Within ML-HSE06, 85.1SiO2-12.1In2O3-2.9Ta2O5 glass (mol%) (remark: a learned potential made the glass) is found to have a predicted Eg including tail states of 5.03 eV.
64PbO-25BaO-11SnO2 glass (mol%) was studied in ML-r2SCAN+rVV10 (remark: a learned potential made the glass), where its energy of formation ΔEf equals -1.70 eV/atom.
Within ML-r2SCAN, Ga2Y6S (P21/c) is found to have a predicted band gap Eg of 0.00 eV.
Cr3Zr3Na3Rb6SeBr25 (Pc) was studied in ML-r2SCAN+U+rVV10, where its me* equals 12.6 m_0.
Within ML-r2SCAN, Au2Zn7Ga2 (C2/m) is found to have an ωp of 6.32 eV.
Within ML-r2SCAN+rVV10, PBr3 (P63) is found to have a formation energy per atom of -0.37 eV/atom.
amorphous Hf57Al32Ta11 oxide was studied in ML-r2SCAN+rVV10 (remark: a learned potential made the glass), where its Young modulus equals 148 GPa.
The (103) surface plane of Be3ZnTe4 (P-4m2) was studied in ML-r2SCAN, where its r2SCAN Ead(CO) equals -0.88 eV.
ZnNiPd4 (P4/mcc) was studied in ML-r2SCAN, where its shear modulus equals 55 GPa.
Within ML-r2SCAN+rVV10 with HSE06 band edges, trigonal CaMg2Sb2 (0001) grown on tetragonal BaTiO3 (100) is found to have a valence band offset (CaMg2Sb2 relative to BaTiO3) of 3.48 eV.
Within ML-RPBE, the (10-13) surface of ErZn2Ga (P63/mmc) is found to have a C adsorption energy (RPBE) of 2.37 eV.
ZnGa2SiP4 (I-42m) (temperature: 300) was studied in ML-r2SCAN+rVV10, where its lattice contribution to the thermal conductivity at room temperature (directional average, single isotope per element, r2SCAN + BTE) equals 45 W/(m K).
monolayer SnO in contact with ZrSiSe was studied in ML-r2SCAN+rVV10 with HSE06 band edges (remark: this method failed a lab check), where its Ec − EF at the interface equals 2.33 eV.
Within ML-PBEsol, the (110) surface of LaPdSn (F-43m) is found to have an electron work function of 3.35 eV.
PoTe2 (P3m1) was studied in ML-r2SCAN+rVV10, where its shear modulus equals 16.0 GPa.
Within ML-r2SCAN+U and HSE06, Cd2O2F3 (P-1) is found to have an ε(0) of 6.9.